Surrogate-model predictions

formula, space group, case, functional, result
zinc-blende InP, F-43m, interstitial Co next to interstitial Li, surrogate DFT-HSE06, "association energy ((Co_i-Li_i) (q = +2) from Co_i (q = +1) + Li_i (q = +1), > 0 is attractive) -0.19 eV"
diamond cubic Si, "Fd-3m, #227", Pt_Si-Ni_i, ML-DFT-HSE06, "association energy (neutral pair from neutral constituents, > 0 is attractive) 0.53 eV"
w-AlN, -, Co_i-Na_i, ML-predicted DFT-HSE06, "association energy ((Co_i-Na_i) (q = +1) from Co_i (q = 0) + Na_i (q = +1), > 0 is attractive) 0.34 eV"
rhombohedral perovskite LaAlO3, -, In_Al-Va_La, estimated DFT-HSE06, "association energy ((In_Al-Va_La) (q = +1) from In_Al (q = 0) + Va_La (q = +1), > 0 is attractive) 0.61 eV"
4H-SiC, -, Cl_C-Co_i, surrogate DFT-HSE06, "association energy ((Cl_C-Co_i) (q = +2) from Cl_C (q = +1) + Co_i (q = +1), > 0 is attractive) 0.8 eV"
Cu2O, "Pn-3m, #224", Si_Cu-Si_Cu, ML-DFT-HSE06, "association energy ((Si_Cu-Si_Cu) (q = +1) from Si_Cu (q = 0) + Si_Cu (q = +1), > 0 is attractive) 0.18 eV"
hexagonal BN, -, S_N-Y_B, ML-predicted DFT-HSE06, "association energy (neutral pair from neutral constituents, > 0 is attractive) 1.57 eV"
HfZrO4, Pc, "Lu on Zr's site next to a vacancy of O, an ordered alloy", surrogate DFT-HSE06, "association energy (neutral pair from neutral constituents, > 0 is attractive) 3.71 eV"
bixbyite In2O3, "Ia-3, #206", Ga_In-P_O, estimated DFT-HSE06, "association energy (EF = Ev + Eg/2, > 0 is attractive) 1.11 eV"
CuAu-I ordered InGaAs2, P-4m2, "vacancy of As next to a vacancy of Ga, an ordered alloy", surrogate DFT-HSE06, "association energy (EF = Ev + Eg/2, > 0 is attractive) 1.61 eV"
tungstenite (WS2), "P63/mmc, #194", Be_W-Li_i, ML-estimated DFT-HSE06, "association energy ((Be_W-Li_i) (q = 0) from Be_W (q = -1) + Li_i (q = +1), > 0 is attractive) 0.85 eV"
wurtzite GaN, P63mc, Ca on Ga's site next to Sc on Ga's site, ML-estimated DFT-HSE06, "association energy ((Ca_Ga-Sc_Ga) (q = +1) from Ca_Ga (q = +1) + Sc_Ga (q = 0), > 0 is attractive) 0.07 eV"
α-quartz SiO2, P3221, Na on Si's site next to interstitial H, ML-predicted DFT-HSE06, "association energy ((Na_Si-H_i) (q = -2) from Na_Si (q = -3) + H_i (q = +1), > 0 is attractive) 4.21 eV"
corundum (Al2O3), -, Te_O-Ti_Al, ML-predicted DFT-HSE06, "association energy (neutral pair from neutral constituents, > 0 is attractive) 0.47 eV"
B1 MgO, -, Va_O-Va_O, ML-estimated DFT-HSE06, "association energy ((Va_O-Va_O) (q = +4) from Va_O (q = +2) + Va_O (q = +2), > 0 is attractive) -1.38 eV"
β-Si3N4, -, O_N-Y_Si, surrogate DFT-HSE06, "association energy ((O_N-Y_Si) (q = +1) from O_N (q = +1) + Y_Si (q = 0), > 0 is attractive) 1.26 eV"
InGaZnO4, "P2/m, #10", "Ba_In-Ba_In, an ordered alloy", ML-predicted DFT-HSE06, "association energy ((Ba_In-Ba_In) (q = 0) from Ba_In (q = 0) + Ba_In (q = 0), > 0 is attractive) 0.51 eV"
anatase (TiO2), -, Sb_Ti-Y_Ti, ML-estimated DFT-HSE06, "association energy ((Sb_Ti-Y_Ti) (q = +1) from Sb_Ti (q = +1) + Y_Ti (q = 0), > 0 is attractive) 0 eV"
zinc-blende GaP, F-43m, Cl on P's site next to W on Ga's site, estimated DFT-HSE06, "association energy ((Cl_P-W_Ga) (q = 0) from Cl_P (q = 0) + W_Ga (q = 0), > 0 is attractive) 1.12 eV"
2H-MoS2, -, Mg_Mo-P_Mo, ML-estimated DFT-HSE06, "association energy ((Mg_Mo-P_Mo) (q = -1) from Mg_Mo (q = -1) + P_Mo (q = 0), > 0 is attractive) 0.86 eV"
baddeleyite-type HfO2, -, Cu interstitial defect next to a vanadium interstitial defect, ML-estimated DFT-HSE06, "association energy (neutral pair from neutral constituents, > 0 is attractive) 1.01 eV"
rutile GeO2, -, Lu_Ge-Mn_Ge, ML-predicted DFT-HSE06, "association energy ((Lu_Ge-Mn_Ge) (q = -1) from Lu_Ge (q = -1) + Mn_Ge (q = 0), > 0 is attractive) 0.24 eV"
zinc-blende ZnS, F-43m, Hf on Zn's site next to Ti on Zn's site, ML-predicted DFT-HSE06, "association energy ((Hf_Zn-Ti_Zn) (q = +3) from Hf_Zn (q = +2) + Ti_Zn (q = +1), > 0 is attractive) -0.63 eV"
α-SnO, -, Li_i-Li_i, estimated DFT-HSE06, "association energy (neutral pair from neutral constituents, > 0 is attractive) -0.03 eV"
C, "Fd-3m, #227", Be_C-F_C, ML-DFT-HSE06, "association energy ((Be_C-F_C) (q = -1) from Be_C (q = -2) + F_C (q = +1), > 0 is attractive) 6.05 eV"
Si2N2O, Cmc21, Mg on Si's site next to P on Si's site, surrogate DFT-HSE06, "association energy (EF = Ev + Eg/2, > 0 is attractive) 1.95 eV"
zinc-blende GaAs, "F-43m, #216", Mg_Ga-Fe_i, surrogate DFT-HSE06, "association energy (p-type limit, EF = Ev, > 0 is attractive) 0.5 eV"
monoclinic ZrO2, P21/c, Sr on Zr's site next to interstitial Ni, surrogate DFT-HSE06, "association energy ((Sr_Zr-Ni_i) (q = 0) from Sr_Zr (q = -2) + Ni_i (q = +2), > 0 is attractive) 1.23 eV"
C-type Sc2O3, -, La_Sc-Y_Sc, ML-predicted DFT-HSE06, "association energy (neutral pair from neutral constituents, > 0 is attractive) 0.06 eV"
zinc-blende SiGe, -, "Ga_Si-K_Si, an ordered alloy", ML-DFT-HSE06, "association energy ((Ga_Si-K_Si) (q = +1) from Ga_Si (q = -1) + K_Si (q = +1) + h⁺, > 0 is attractive) 0.43 eV"
fluorite CeO2, -, In_Ce-K_i, surrogate DFT-HSE06, "association energy ((In_Ce-K_i) (q = 0) from In_Ce (q = -1) + K_i (q = +1), > 0 is attractive) 0.61 eV"
rutile SnO2, P42/mnm, Nb on Sn's site next to P on O's site, ML-estimated DFT-HSE06, "association energy ((Nb_Sn-P_O) (q = +6) from Nb_Sn (q = +1) + P_O (q = +5), > 0 is attractive) -0.9 eV"